Estimates, from a fitted model

ML-estimated energy gap [eV]
V2Pb4Se6O20.95As0.05 (#43) 3.2
Li3Se0.184S0.736O0.06Sb 1.4
CrHO (#166) 1.9
PbSe0.92S0.08 0.23
Cs3.98Rb0.02BiAs3Se7 1.1
NaB3P2Se10 2.5
BaNdFeO3 1.4
In0.28Ga0.72As 1.1
Bi2Si0.37Ge0.63O5 3.5
NdZn3P3 0.50
MgV2FeO7 (#2) 1.9
Ti0.9V0.1O2 2.8
Cs2AgBiBr0.84I5.16 (#225) 1.9
AlAs0.41Sb0.59 (F-43m) 1.7
NiBiSO 0.77
Ba3O6RhY 2.3
SrH0.92F0.08I (P4/nmm) 4.4
CsHo(TeO3)2 3.6
Cs2AgBiBr3.67I2.33 2.2
Zn0.85Cd0.15Se 2.4
Bi2HfO7Zr 2.9
Fe0.5Mn0.5As2C2S2 2.1
Cd0.99Bi0.01O 2.5
Ca2.91Zn0.09N2 1.7
Zn0.28Cd2.72P2 0.79
SrAs2SO8 (#62) 5.1
IrI4 1.3
V3P4S0.6O14.4 (Pnma) 2.1
KIn0.24Al0.76Se2 2.9
V2GeO6 1.2
TlBa0.08Al0.92Mo2O8 3.7
LiPSrO4 7.7